Surrogate-model predictions

{"compound": "alpha-quartz SiO2", "space_group": "P3221", "system": "Y on Si's site next to Zr on Si's site", "method": "ML-estimated HSE06 hybrid DFT", "binding energy for neutral pair from neutral constituents (isolated defects minus complex) [eV]": 0.42}
{"compound": "monoclinic ordered Hf0.5Zr0.5O2", "space_group": "Pc, No. 7", "system": "Ta_Hf-Zn_Zr pair, an ordered alloy", "method": "surrogate HSE06 hybrid DFT", "binding energy for Fermi energy at mid-gap (isolated defects minus complex) [eV]": 0.58}
{"compound": "rutile tin(IV) oxide", "space_group": "P42/mnm, No. 136", "system": "Al_Sn-Cl_O pair", "method": "ML-predicted HSE06 hybrid DFT", "binding energy for neutral pair from neutral constituents (isolated defects minus complex) [eV]": 3.19}
{"compound": "antiferrodistortive strontium titanium trioxide", "system": "Al_Sr-Re_Ti pair", "method": "ML-predicted HSE06 hybrid DFT", "binding energy for Al_Sr• + Re_Ti•• -> (Al_Sr–Re_Ti)••• (isolated defects minus complex) [eV]": 0.11}
{"compound": "3C-carborundum", "system": "In_C-Vac_C pair", "method": "ML-estimated HSE06 hybrid DFT", "binding energy for In_C′ + Vac_C• -> (In_C–Vac_C)× (isolated defects minus complex) [eV]": 2.57}
{"compound": "beta-Ga2O3", "space_group": "C2/m", "system": "Ti on Ga's site next to interstitial Fe", "method": "estimated HSE06 hybrid DFT", "binding energy for neutral pair from neutral constituents (isolated defects minus complex) [eV]": 0.03}
{"compound": "monoclinic indium gallium zinc oxide", "space_group": "P2/m, No. 10", "system": "Hf_In-Ti_Ga pair, an ordered alloy", "method": "ML-predicted HSE06 hybrid DFT", "binding energy for Fermi energy at the conduction band edge (isolated defects minus complex) [eV]": -0.12}
{"compound": "diamond cubic Si", "space_group": "Fd-3m", "system": "interstitial Li next to interstitial N", "method": "ML-predicted HSE06 hybrid DFT", "binding energy for Li_i• + N_i′ -> (Li_i–N_i)× (isolated defects minus complex) [eV]": 1.37}
{"compound": "rutile TiO2", "space_group": "P42/mnm", "system": "Li on Ti's site next to Si on O's site", "method": "ML-HSE06 hybrid DFT", "binding energy for Fermi level at the host's own trapped hole's level (isolated defects minus complex) [eV]": 1.07}
{"compound": "gallium monoarsenide", "system": "Mg_Ga-Ta_Ga pair", "method": "ML-estimated HSE06 hybrid DFT", "binding energy for neutral pair from neutral constituents (isolated defects minus complex) [eV]": 1.29}
{"compound": "hexagonal BN", "system": "Zn on B's site next to a vacancy of N", "method": "ML-estimated HSE06 hybrid DFT", "binding energy for Zn_B× + Vac_N• -> (Zn_B–Vac_N)• (isolated defects minus complex) [eV]": 3.31}
{"compound": "zinc-blende SiGe", "space_group": "F-43m", "system": "Zn on Si's site next to interstitial O, an ordered alloy", "method": "estimated HSE06 hybrid DFT", "binding energy for Fermi energy at the conduction band edge (isolated defects minus complex) [eV]": 0}